Estimates from a network trained on simulations (not calculations)

Within ML-G0W0 with spin-orbit coupling, triclinic GaGe6AsSe11 (space group P-1) is found to have a predicted energy band gap of 1.81 eV.

Within ML-HSE, tetragonal Ca4Co3Si9NiGe3 (space group I4mm) is found to have a predicted energy band gap of 0.00 eV.

rhombohedral Tb2(C3H2O6)3·6H2O (space group R32) was studied in ML-HSE (remark: 4f levels left out), where its predicted energy band gap equals 5.91 eV.

monoclinic BaPt(PO4)2 (space group C2/m) was studied in ML-HSE, where its predicted energy band gap equals 3.54 eV.

monoclinic Sc3MnO8 (space group P2/m) was studied in ML-HSEsol, where its predicted energy band gap equals 0.88 eV.

Within ML-HSE06+D3, orthorhombic CrMo7F48 (space group Immm) is found to have a predicted energy band gap of 3.75 eV.

rhombohedral Ni3CoMnGeO8 (space group R3m) was studied in ML-HSE, where its predicted energy band gap equals 1.98 eV.

Within ML-HSE, monoclinic Ac4Si2AsO8Br (space group P21/m) is found to have a predicted energy band gap of 3.08 eV.

Within ML-HSE, orthorhombic BaCuTe2O7 (space group Ama2) is found to have a predicted energy band gap of 3.14 eV.

Sr2LaScO5 (space group P21/c) was studied in ML-DD-r2SCANH with spin-orbit coupling, where its predicted energy band gap equals 6.22 eV.

La6NbO12 (space group R-3) was studied in ML-HSE, where its predicted energy band gap equals 0.00 eV.

Mg2MnAl2Si4BO16 (space group P-1) was studied in ML-HSE, where its predicted energy band gap equals 3.15 eV.

Within ML-G0W0 with spin-orbit coupling, monoclinic Cs10H9C5BrCl2 (space group Cm) is found to have a predicted energy band gap of 4.41 eV.

Within ML-HSE, NaBiS2 (space group P2/c) is found to have a predicted energy band gap of 1.74 eV.

Within ML-HSE, Na3Ca2YbBiSb2 (space group Amm2) is found to have a predicted energy band gap of 1.06 eV.

orthorhombic ordered SrS0.75Se0.25 (space group Cmmm) was studied in ML-HSE, where its predicted energy band gap equals 3.31 eV.

rhombohedral Cu3ZnF7 (space group R3m) was studied in ML-HSE, where its predicted energy band gap equals 0.03 eV.

Li2Cd3S6 (space group C2) was studied in ML-GW (G0W0@HSE06), where its predicted energy band gap equals 2.96 eV.

Within ML-DD-r2SCANH with spin-orbit coupling, cubic Pb7CdZr8O24 (space group Pm-3m) is found to have a predicted energy band gap of 3.55 eV.

Li2Y3(TeO3)4Cl3 (space group C2/c) was studied in ML-HSE, where its predicted energy band gap equals 4.77 eV.

orthorhombic KBeSbAg (space group Pca21) was studied in ML-HSE, where its predicted energy band gap equals 0.07 eV.

rhombohedral Rb4BaV6O18 (space group R3c) was studied in ML-HSE, where its predicted energy band gap equals 4.62 eV.

Within ML-HSE, LiCu3 (space group Pm-3m) is found to have a predicted energy band gap of 0.00 eV.

orthorhombic Ba3AcO3N (space group Immm) was studied in ML-PBE0, where its predicted energy band gap equals 1.76 eV.